Estimated by a model fitted to DFT

ML-predicted DFT-HSE06 gives an As atom occupying a W lattice site paired with a Si atom occupying a Se lattice site in 2H-WSe2 an E_bind (p-type limit, EF = Ev, energy released on pairing) of 0.59 eV.